Learned estimates of DFT results for known or invented materials (not simulated directly).

Q: What does ML-r2SCAN+rVV10 give for Ag<sub>2</sub>Cu<sub>4</sub>NpPuCl<sub>16</sub> [P-1]?
A: The shear modulus is 9.1 GPa.

Task: estimate the ML-r²SCAN result for Sr<sub>2</sub>IrTiB<sub>4</sub>O<sub>12</sub> [P-1].
Answer: shear modulus 48.0 GPa